Crystal; Space group; System; Functional; Remark; Result
SiGe (62.5% Ge)/Ge (substrate: InP(110)); -; -; ML-HSE06 + SOC; this method failed a lab check; VBM of Si₀.₃₇₅Ge₀.₆₂₅ relative to Ge -0.19 eV
Ti₃Sn₄OsO₁₆; Pmmm; -; ML-r²SCAN+rVV10; -; valence-band hole effective mass 3.4 m_e
Rb₃InI₄; C2/m; -; ML-r²SCAN+rVV10; -; CBM effective mass 0.68 m_e
(1 1 0)-oriented DyTe₂Si surface; Fm-3m; -; ML-r2SCAN; -; work function φ 3.97 eV
DySbO₄; P-1; -; ML-r2SCAN; -; heat of formation -2.61 eV/atom
(0 1 0)-oriented Ca₂NiMoO₆ surface; P2₁/c; -; ML-PBEsol; -; IP 5.98 eV
melt-quenched amorphous In–S (27 at.% In and 73 at.% S); -; -; ML-r²SCAN with HSE06's shift; "a learned potential made the glass; this method failed a lab check"; estimated optical gap E_opt from Tauc extrapolation 1.91 eV
CaYAl3O7; Cmm2; -; ML-r2SCAN; -; heat of formation -3.44 eV/atom
In₀.₆₈₇₅Al₀.₀₆₂₅Ga₀.₂₅As₀.₆₂₅P₀.₃₇₅/GaN (substrate: InP(110)); -; -; ML-HSE06 + SOC; this method failed a lab check; VBM of In₀.₆₈₇₅Al₀.₀₆₂₅Ga₀.₂₅As₀.₆₂₅P₀.₃₇₅ relative to GaN 0.51 eV
Ta₄ZnGeC₂; P-6m2; -; ML-r2SCAN; -; compression modulus 208 GPa
CaCdSiAs4; P1; -; ML-r2SCAN; -; static dielectric constant κ 17.5
Sr2GdTiMn2Se2; Pnma; -; ML-r2SCAN; -; bulk resistivity at room temperature 103 μΩ·cm
BaZnO₂ (0001) (P3₁21) covered by ZrMo₂ (111) (Fd-3m), fit 2; -; -; ML-r²SCAN+rVV10 with HSE06 band edges; this method failed a lab check; electron Schottky barrier 0.53 eV
SrAg2PdCl8; P-1; -; ML-r²SCAN+rVV10; -; CBM effective mass 2.04 m_e
Zr₈GeSi₇; P-1; neutral Si vacancy (V_Si), Si-rich; ML-r2SCAN; -; E_form 2.74 eV
Ir (111) on a Si₃N₄ (10−10) (β-silicon nitride structure) substrate; -; -; ML-r²SCAN+rVV10; this method failed a lab check; ideal work of separation (W_sep) 2.42 J/m²
(10-10)-oriented NaCaP surface; P-62m; -; ML-r2SCAN; -; surface energy 0.82 J/m²
MgRu₂Zn; P4mm; -; ML-r2SCAN; -; estimated band gap 0.00 eV
BaHo₂S₄; Pnma; -; ML-r²SCAN+rVV10; -; heat of formation -2.54 eV/atom
ZrSi3C4; P3m1; (11-20) surface; ML-r2SCAN; -; IP 4.84 eV
amorphous Ge28Si24Se48; -; -; ML-r²SCAN+D3; a learned potential made the glass; estimated band gap (tail states excluded) 1.59 eV
Li₅AgSb₂; P-4m2; Li interstitial (Liᵢ); ML-DD-RSH-CAM; further charges may be stable; (1+/0) CTL above the VBM 1.03 eV
Ce3Hf3Sc2N8; R3; -; ML-r2SCAN; -; shear modulus G 131 GPa
Ce₂NCl₃; Ibam; -; ML-r²SCAN+U; without LO-TO splitting; ω_max(Γ) 546 cm-1